These notes report only estimates from a machine-learned model of what the named methods would give, not calculations or measurements. Some random noise has been added.

Estimated HSE06 defect-defect binding energy for SiGe, ordered as zinc blende (the real alloy is random) with a single O atom replacing Si sitting right next to Zn occupying one Si site (remark: all defects neutral): 1.0 eV.
The value we adopt for the estimated r2SCAN segregation energy per dopant atom of the Mo_i defect at the junction of Zr2Si and Si(111) (remark: an idealized interface) is -2.10 eV.
The estimated r2SCAN data give the energy of segregation (dopant at the optimal interface site minus dopant in the semiconductor) for Sb occupying one Si site at the interface between ErBi and Si(110) (remark: an idealized interface) as -1.5 eV.
In the estimated r2SCAN description of the Ni(111)/KTaO3(110) (cubic perovskite structure) stack with an amount of Cl equivalent to 0.39 ML between the layers (remark: not checked against measurements), the relaxed adhesion energy (work per area to split the interface, minimized over which surface keeps the impurity) is 0.2 J/m².
We consider the Ta(110)/rock salt-type ZrN(001) stack with N at a coverage of 0.50 ML between the layers (remark: this method has passed no lab check, and failed one on pairs that react), for which the estimated r2SCAN+rVV10 relaxed work of adhesion is about 2.5 J/m².
